Predictions of a model fitted to DFT for possibly hypothetical materials:

We ran ML-r²SCAN+rVV10 with HSE06 band edges on a NiO(100)/zinc-blende AgCl(110) heterostructure and found that its VBO (film relative to the substrate) is 0.48 eV.